Estimates from a network trained on simulations for materials that may not exist (not simulated directly):

compound & symmetry & system & theory & remark & result \\
\hline
CaGaO(BiO3) & Ccc2 & substitutional Co impurity at the Ga site (Co_Ga) & ML-DFT-HSE06 & further charges may be stable & acceptor ionization energy (0/-) 1.95 eV \\
Be3MnSe4 & I-42m & neutral vacant Be site (Va_Be), Be-rich & ML-r2SCAN+rVV10 & - & formation energy E_f 3.31 eV \\
Ca2La2Mg2In & Cmmm & - & ML-DFT-r2SCAN & - & predicted bandgap energy 0.00 eV \\
amorphous SiO2/HfO2 with a mixed-oxide dipole layer (75% Eu, 25% In) & - & - & ML-DFT-r2SCAN & a learned potential made the glass; this method failed a lab check; the HfO2 is largely crystalline & change in threshold voltage -0.361 V \\
Ir6Sn5Bi & P-62m & - & ML-DFT-r2SCAN & - & resistivity ρ at 300 K 12.4 μΩ-cm \\
Nb3Rh4Cd & Fd-3m & (100) surface & ML-DFT-r2SCAN & - & vacuum work function 4.17 eV \\
LaNiPt6 & P4/mmm & - & ML-DFT-r2SCAN & - & free-carrier plasma frequency 3.73 eV \\
amorphous Ge–Si–Sb–Te–Se (46 at.% Ge, 15 at.% Si, 5 at.% Sb, 17 at.% Te and 17 at.% Se) & - & - & an ML model of a learned potential & - & volumetric mass density 4.66 g/cm^3 \\
Zr2Fe2NiGeS8 & C2/m & - & ML-GW (G0W0 from r2SCAN) & - & predicted bandgap energy 0.41 eV \\
half-Heusler LiZnN (110) covered by rhombohedral InSe (0001) & - & - & ML-r2SCAN+rVV10 & this method failed a lab check & work of separation 0.43 J/m^2 \\
PaTa7Te7SeN8 & R-3m & - & ML-DFT-r2SCAN & - & bulk elastic modulus 42.4 GPa \\
amorphous aluminum germanium silicon oxide (Ge/(Al+Ge+Si) = 0.25, Si/(Al+Ge+Si) = 0.05) & - & - & ML-r2SCAN with HSE06's shift & a learned potential made the glass; this method failed a lab check & predicted E_Tauc 4.80 eV \\
La4Y2Mg2ZnSe12 & I-42d & - & ML-evGW0 & - & predicted bandgap energy 2.91 eV \\
Bi3ScO6 & P-1 & 300 K & ML-DFT-r2SCAN & - & lattice thermal conductivity without isotope scattering 1.50 W/mK \\
Al0.6875Ga0.3125As/InP interface, coherently strained to (001)-oriented In0.375Ga0.625As & - & - & ML-HSE06 + SOC & this method failed a lab check & CBM of InP relative to Al0.6875Ga0.3125As -0.45 eV \\
NaSF5 & Pnma & - & ML-DFT-HSE06 & - & predicted bandgap energy 6.87 eV \\
In0.6875Ga0.3125As/In0.3125Al0.6875P on MgS0.5Se0.5(110) & - & - & ML-HSE06 + SOC & this method failed a lab check & CBM of In0.3125Al0.6875P relative to In0.6875Ga0.3125As 0.59 eV \\
SrRuGeO5 & C2/c & - & ML-PBE0 & - & predicted bandgap energy 2.78 eV \\
La2NbO5 & C2/m & (201) slab & ML-DFT-r2SCAN & - & VBM depth below vacuum 3.20 eV \\
solid solution of gallium in copper at a temperature of 500 K & - & - & ML-DFT-r2SCAN & - & free energy of grain boundary segregation -0.23 eV \\
orthorhombic YFeO3 (001) deposited on antifluorite Li2O (111) & - & - & ML-r2SCAN+rVV10 with HSE06 band edges & - & VBM of YFeO3 relative to Li2O -0.11 eV \\
C2H12FN6O3P & P21/c & - & ML-DD-RSH-CAM with spin-orbit coupling & - & predicted bandgap energy 9.42 eV \\
Rh2NiSn & P3m1 & (10-16) slab & ML-r2SCAN+rVV10 & - & vacuum work function 4.66 eV \\
BeAs2 & I4122 & - & ML-r2SCAN and r2SCAN+rVV10 & - & ε_∞ 13.4 \\
CaFe8As24 & Pm-3 & (312) slab & an ML model of the study of adsorption in HSE06+D4 (starting from r2SCAN's structures) & - & sulfur adsorption energy E_ads at the HSE06-D4 level -0.98 eV \\
cubic ErSb (100) on top of trigonal BaMg2As2 (0001) & - & - & ML-r2SCAN+rVV10 with HSE06 band edges & this method failed a lab check; 4f levels left out & n-type Schottky barrier height 0.80 eV \\
SrHfSb2 & R-3m & - & ML-r2SCAN+rVV10 & - & shear modulus 34.4 GPa \\
Mn16GeC2N2 & C2/m & - & ML-DFT-r2SCAN & - & bulk elastic modulus 98 GPa \\
Sn4As3–N-terminated diamond (111) interface & - & - & ML-DFT-r2SCAN & - & interface energy E_int 4.06 J/m^2 \\
CoNi2Sc4 & R-3m & - & ML-DFT-r2SCAN & - & resistivity ρ at 300 K 16.1 μΩ-cm \\
Al2Se3 & Cc & Al self-interstitial (Al_i), in the growth limit that most favours this defect & ML-r2SCAN+rVV10 with HSE06 band edges & further charges may be stable & formation energy for E_F in the middle of the band gap 2.28 eV \\
C & P63/mmc & dilute Si dopant & ML-r2SCAN+rVV10 & - & ΔH_sol (elemental solute reference) 4.62 eV \\